formula & symmetry & theory & result \\
\hline
Ag3 Ga2 Ni3 Zn3 & P4/mmm & ML-r²SCAN & estimated band gap in the presence of spin-orbit coupling 0.00 eV \\
Ga1 In4 & I4/mmm & ML-r²SCAN & F_vib(200 K) -39.0 meV atom⁻¹ \\